According to ML-HSE06, on the structure from r²SCAN+U, Ag2CuO4 (space group P21/c) has an ε_inf of 9.
According to ML-DFT-r2SCAN, the (10-10) surface of RbCrO2 (space group P3121) has a surface energy per unit area of 0.7 J/m².
At the ML-r²SCAN+rVV10 level, As-Te-Se glass (34 at.% Te and 30 at.% Se, balance As) (remark: a learned potential made the glass) shows a formation energy of 0.1 eV/atom.
At the ML-r²SCAN+rVV10 level, Si0.694N0.306:H glass (28 at.% H, 2.090 g/cc) (remark: a learned potential made the glass) shows a formation energy of -0.3 eV/atom.
At the ML-r²SCAN with HSE06's shift level, amorphous Al26S36Se38 (remark: a learned potential made the glass; this method failed a lab check) shows a predicted E_Tauc of 2.0 eV.
At the ML-DFT-r2SCAN level, Gd2ZnO4(111) (space group Cmce) (from the bulk band edges) shows a VBM depth below vacuum of 4.9 eV.
At the ML-DFT-r2SCAN level, Sc9In6Ag8Pt6 (space group P4/mmm) shows a B_0 of 108 GPa.
According to ML-DFT-r2SCAN, amorphous Si46Sr44Mg10 oxide (remark: a learned potential made the glass) has a predicted energy gap including band tails of 4.2 eV.
At the ML-DFT-r2SCAN level, SiMgON glass (31.9 at.% Si, 3.2 at.% Mg, 61.1 at.% O and 3.9 at.% N) (remark: a learned potential made the glass) shows a predicted energy gap including band tails of 4.3 eV.
At the ML-DFT-PBEsol level, Hf2Zr3Ir3(11-20) (space group P6_3/mcm) shows a surface energy per unit area of 2.0 J/m².
According to ML-r²SCAN and r²SCAN+rVV10, Mg4Cd2Te3Se3 (space group P4/mmm) has an ε_s of 19.
At the ML-DFT-r2SCAN level, In3AsTeSe2 (space group Cm) shows a r2SCAN electronic dielectric constant of 9.
According to ML-DD-r²SCANH with spin-orbit coupling, MgCdZnO3 (space group P2_1) has a predicted band-gap energy of 3.7 eV.
According to ML-r²SCAN+rVV10, amorphous Ge16Te50S10Se24 (remark: a learned potential made the glass) has a formation energy of 0.0 eV/atom.
At the ML-r²SCAN+rVV10 with HSE06 band edges level, BiOI (001) on a LiZnN (100) substrate shows a VBO (BiOI relative to LiZnN) of -2.2 eV.
At the ML-r²SCAN+rVV10 with HSE06 band edges level, the ZrSiSe–ML BiOCl interface (remark: this method failed a lab check) shows an E_c − E_F at the interface of 0.2 eV.
According to ML-DFT-r2SCAN, Hf3Pd3B2 (space group P-6m2) has a shear modulus μ of 68 GPa.
According to ML-DFT-r2SCAN, paired Mo-on-In and In-on-Mo antisites in InMo (space group Fd-3m) (charge: 0) has a formation energy of a close antisite pair of 2.0 eV.
According to ML-r²SCAN+rVV10, ZrS (space group P-6m2) has a formation energy of -1.9 eV/atom.
At the ML-DFT-HSE06 level, substitutional Mg on the In site (Mg_In) in indium orthophosphate (space group Cmcm) (remark: further charges may be stable) shows a (0/−1) defect level above the top of the valence band of 0.7 eV.
At the ML-DFT-HSE06 level, substitutional Fe on the Mg site (Fe_Mg) in Mg5ZnO6 (space group C2/m) (remark: further charges may be stable) shows a (+1/0) defect level above the top of the valence band of 2.9 eV.
According to ML-DFT-r2SCAN, SrLaCuSbO6(010) (space group Pc) has a VBM depth below vacuum of 5.8 eV.
At the ML-r²SCAN with HSE06 band edges level, substitutional Pd on the O site (Pd_O) in AsOP (space group R-3c) (at the chemical potential limit most favorable to the defect) (remark: further charges may be stable) shows a defect formation energy with E_F halfway between the VBM and CBM of 1.3 eV.
According to ML-DFT-r2SCAN, Mg2Ti3Be60(001) (space group I4/mmm) has a hydrogen adsorption energy calculated with the r²SCAN functional of -0.8 eV.
According to ML-r²SCAN+rVV10, Li(110) on YF3(010) (β-YF3 structure) (remark: this method failed a lab check) has a reversible work per unit area to separate the interface into two free surfaces of 0.5 J/m².
According to ML-r²SCAN+rVV10, CaSb2O6 (11-20) covered by Al (100) (remark: this method failed a lab check) has a work per unit area to separate the interface into two free surfaces of 3.0 J/m².
According to ML-DFT-r2SCAN, YV3O6(21-34) (space group R-3) has a VBM depth below vacuum of 3.4 eV.
At the ML-DFT-r2SCAN level, BaAs2PtO5 (space group P-4b2) (remark: without LO-TO splitting) shows a highest optical phonon frequency at Γ of 827 cm⁻¹.
At the ML-r²SCAN with HSE06 band edges level, ZrCo deposited on H-terminated diamond (110) (remark: this method failed a lab check) shows an E_c − E_F at the interface of 4.4 eV.
At the ML-DFT-r2SCAN level, Pd4AgAu3 (space group Fm-3m) shows a shear modulus μ of 40 GPa.
According to ML-r²SCAN+rVV10, 2L-AgSbP2S6 (remark: this method failed a lab check) has an energy per unit area required to separate the layers of 0.27 J/m².
At the ML-HSE06 on a learned potential's paths level, Cu vacancy migration in Cu5MgO8 (space group F-43m) (ion charge: 2, path: the easiest) shows a migration energy of 1.2 eV.